Estimates, from a fitted model

Columns: ML-estimated band gap E_g [electron volts]; ML-estimated Debye temperature θ_D [kelvins]; ML-estimated thermal conductivity [W/(m K)]
TeWS, 1.17 210 15.7
SrTl0.8K0.2PS4, 2.99 210 0.75
GdBi2Se4Cl, 0.92 190 0.61
SrCaSi0.25Ge0.75S4, 3.40 290 1.27
Ag3Se3.22S0.78I, 1.65 130 0.192
Ba2SmTb0.8In0.2Se5, 2.09 210 0.66
Ba4Na2Ge3Te2S9, 2.46 210 0.68
Sr3GeSb1.8Y0.2Se8, 1.25 200 0.447